Neural-network predictions.

When CsCa2Nb3O10 [No. 123] is calculated with ML-DFT-r2SCAN, the hole eff. mass is 3.21 mₑ.
When the orthorhombic TiSi (001)/enargite-type Cu3PSe4 (110) interface is calculated with ML-r²SCAN+rVV10 (remark: this method failed a lab check), the interfacial work of separation is 1.52 J/m^2.
We ran ML-r²SCAN+rVV10 on P4/mmm FePt(100) on Pnma BaCO3(001) (remark: this method failed a lab check) and found that its interfacial work of separation is 0.84 J/m^2.
We ran ML-DFT-r2SCAN on Cu2GeAs [No. 26] and found that its ħω_p is 5.30 eV.
We ran ML-r²SCAN+rVV10 on amorphous Sn18Zn13.7Al7.4O60.9 (remark: a learned potential made the glass) and found that its tensile modulus is 124 GPa.
We ran ML-DFT-r2SCAN on a dilute Se solute in Ru [P63/mmc] and found that its dissolution energy from the elemental solute is 1.92 eV.
When a missing Cu atom (v_Cu) in wurtzstannite Cu2MnGeS4 (defect formation energy minimized over growth conditions) is calculated with ML-r²SCAN+rVV10 with HSE06 band edges (remark: further charges may be stable), the E_form (E_F at midgap) is 0.07 eV.
We ran ML-r²SCAN+rVV10 with HSE06 band edges on monolayer h-BN on Re(10-10) (remark: this method failed a lab check) and found that its electron Schottky barrier is 2.43 eV.